crystal; symmetry; system; functional; remark; result
CsAs2Se3; Pnma, no. 62; N incorporated on the Se sublattice (N_Se), under the most favorable growth conditions for the defect; ML-r²SCAN+rVV10 with HSE06 band edges; further charges may be stable; E_f(q = +2, E_F = E_VBM) 2.3 eV
Sr5Pt2Au2; Cmce, no. 64; -; ML-DFT (r2SCAN); -; imaginary part of the interband dielectric function at 1 eV 27
Ni2MnTe3; C2/m, no. 12; -; ML-DFT (r2SCAN); -; volume per atom 22 Å3/atom
In4Co4CuNi18Ir; P1; -; ML-DFT (r2SCAN); -; spin polarization of the density of states at the Fermi level -60 %
Na2TeBr6; R-3; -; ML-r²SCAN and r²SCAN+rVV10; -; lattice contribution to the static dielectric constant 4.1
BaThHf2Ga2; P-3m1, no. 164; -; ML-DFT (r2SCAN); -; elastic constant C12 43 GPa
ordered Ba0.8Sr0.2O; R-3m, no. 166; -; ML-hybrid DFT (HSE06); -; estimated min. direct gap (incl. SOC) 3.6 eV
CaMg2Ga4Pt14; I4/mmm, no. 139; -; ML-DFT (r2SCAN); -; N(E_F) 0.50 per eV per atom
NaMo6Cl13; P-1, no. 2; -; ML-r²SCAN+U; -; splitting between the top valence band and the next same-spin band 0.01 eV
Sc2InReO8; Cmmm; -; ML-DFT (r2SCAN); -; elastic constant C66 27 GPa
Sc2Rh5Sb; Pbam, no. 55; -; ML-DFT (r2SCAN); -; mean imaginary part of the interband dielectric function from 800 to 2500 nm 34
IrSiP3; Pc, no. 7; -; ML-DFT (r2SCAN); -; longitudinal e_max 0.2 C/m²